Calculated results with some random noise added

crystal & case & method & remark & transition level above valence band (0/-2) [eV] \\
\hline
hexagonal La2O3 & Ge replacing a La atom beside a F_O substitution & approximate HSE06 & the host may rearrange around F_O–Ge_La(-2) & 4.43 \\